# Predictions of a model fitted to DFT for known or invented materials (not first-principles results)

Task: estimate the ML-r2SCAN+rVV10 with HSE06 band edges result for Na-site Mg in sodium selenide [Fm-3m] (under the most favorable growth conditions for the defect) (remark: further charges may be stable).
Answer: formation energy for EF in the middle of the band gap -0.58 eV

Task: estimate the ML-r2SCAN+rVV10 result for (ClO2)GeF5 [C222_1].
Answer: E_form -1.56 eV atom⁻¹

Q: What does ML-r2SCAN give for NbSbO4 [I4_1/amd]?
A: The ε_elec from r2SCAN is 6.53.

Task: estimate the ML-r2SCAN+rVV10 result for a (0001)-oriented yttrium monobromide surface [R-3m].
Answer: electron work function 4.06 eV

Q: What does ML-HSE06 give for the (001) surface of Zr2Ni2InSb [I-42d] (from the bulk band edges)?
A: The IP is 4.39 eV.

Task: estimate the ML-r2SCAN with HSE06 band edges result for a F vacancy in Na2PuF6 [Immm] (under the most favorable growth conditions for the defect) (remark: further charges may be stable).
Answer: formation energy for EF in the middle of the band gap -0.43 eV

Q: What does ML-HSE06 + SOC give for Al0.8125Ga0.1875P/Al0.1875Ga0.8125As on GaAs0.875P0.125(001) (remark: this method failed a lab check)?
A: The band offset CBM(Al0.1875Ga0.8125As) − CBM(Al0.8125Ga0.1875P) is 0.41 eV.

Task: estimate the ML-r2SCAN+rVV10 on a learned potential's paths result for F vacancy migration in AuAlF8 [Pccn] (ion charge: -1, path: the easiest).
Answer: activation barrier for hopping 0.67 eV